Estimates, from a fitted model

ML-estimated coefficient of linear thermal expansion [10⁻⁶/K]
FNTi (No. 59), 11.2
K3N13Sn9, 9.0
Ga3Rb2, 28.8
CdIn2Mg2MnO8, 8.2
Ge2O7Sc2, 3.9
B2Hg3S6, 17.9
Ga13Ho, 18.4
CrRbS2, 13.9